| crystal | space group | case | functional | remark | result |
|---|---|---|---|---|---|
| Si(100) contacted by ZrCu5, with segregated As | - | - | ML-r²SCAN with HSE06 band edges | this method failed a lab check | electron Schottky barrier 0.2 eV |
| Ga2S3 (digallium trisulfide) | P61, #169 | phosphorus atom occupying a sulfur lattice site (P_{S}) | ML-r²SCAN with HSE06 band edges | further charges may be stable | trap level Et − Ev (+/0) 0.3 eV |
| B2CuAg | P4/mmm, #123 | neutral copper vacancy defect (Vac_{Cu}), Cu-rich | ML-r2SCAN | - | ΔEf 0.8 eV |
| H-terminated diamond(111) contacted by Zr5Si3 | - | - | ML-r²SCAN with HSE06 band edges | this method failed a lab check | electron Schottky barrier 4.5 eV |
| In0.4375Al0.4375Ga0.125As/In0.5625Ga0.4375As0.9375Sb0.0625 heterojunction (substrate: InP(001)) | - | - | ML-HSE06 with spin–orbit coupling | this method failed a lab check | electron barrier from In0.4375Al0.4375Ga0.125As into In0.5625Ga0.4375As0.9375Sb0.0625 -0.5 eV |
| K2TaSbO6 | Fm-3m, #225 | - | ML-PBE0 | without LO-TO splitting | maximum zone-center phonon frequency (no LO-TO splitting) 864 cm⁻¹ |
| amorphous Sb19Al23As58 | - | - | ML-r²SCAN+rVV10 | a learned potential made the glass | tensile modulus 48 GPa |
| Zr4N | P-3m1, #164 | - | ML-r2SCAN | - | bulk modulus B 120 GPa |